amorphous Si39Al22Ca22Ti17 oxide; ML-r2SCAN+rVV10 (remark: a learned potential made the glass); density 2.85 g/cm³
Y5K5As4P6O35 in P-1; ML-hybrid DFT (HSE06); electronic permittivity 2.62
P-4m2 Ga2AsP(100) [zincblende (110)]/I4/mmm Ba2ZrO4(001) junction; ML-r2SCAN+rVV10 with HSE06 band edges; valence offset (film less substrate) 2.22 eV
Pm-3m LaAlO3(100) with a Fm-3m CdO(100) overlayer; ML-r2SCAN+rVV10 (remark: this method failed a lab check); work of separation 1.90 J/m²